Values estimated by a neural network for known or invented materials (not calculations).

We ran ML-r²SCAN on the (100) facet of MgZrO₃ in Pnma, #62 and found that its ionization potential (IP) is 6.74 eV.

When InAs/In₀.₇₅Al₀.₁₂₅Ga₀.₁₂₅As₀.₈₇₅P₀.₁₂₅, (001) orientation, at the in-plane lattice constant of Ga₀.₇₅Al₀.₂₅As is calculated with ML-HSE06+SOC (remark: this method failed a lab check), the CBO (second layer − the first layer) is 0.29 eV.

We ran ML-HSE06 with spin-orbit coupling where it matters, over all directions on SrAg₂S₂ in I4₁/acd, #142 and found that its CBM effective mass is 0.31 m₀.

When Mo₂N in P6₃/mmc, #194 is calculated with ML-r²SCAN (remark: without LO-TO splitting), the highest-frequency Γ mode without LO–TO splitting is 571 cm^-1.

When In₂AsP(110) with a V₃Sn overlayer is calculated with ML-r²SCAN with HSE06 band edges (remark: this method failed a lab check), the n-type barrier height is -0.05 eV.

We ran ML-HSE on Y6CoRh2 in P21/c and found that its estimated bandgap is 0.00 eV.

When AgNiSb in P6₃mc, #186 is calculated with ML-r²SCAN, the resistivity ρ at 300 K is 21.7 μΩ·cm.

When BaTi on amorphous Al2O3 with 7 O/nm² between them is calculated with ML-r²SCAN (remark: a learned potential made the glass), the unrelaxed interfacial separation energy per unit area is 2.26 J m⁻².

When Mn3Co2PtP3 in Amm2 is calculated with ML-r²SCAN, the bare plasma frequency ωpl is 2.06 eV.

We ran ML-r²SCAN+rVV10 on amorphous Zr69Ti22Si9 oxide (remark: a learned potential made the glass) and found that its elastic modulus is 130 GPa.

We ran ML-r²SCAN with HSE06 band edges on Al on As's site in LiAsF6 in R-3 (remark: further charges may be stable) and found that its charge-state transition level (0/−) referenced to the VBM is 3.79 eV.

When Cs₄K₃SrCaI₂Br₉ in C2/c, #15 is calculated with ML-r²SCAN+rVV10, the CBM effective mass is 0.39 m₀.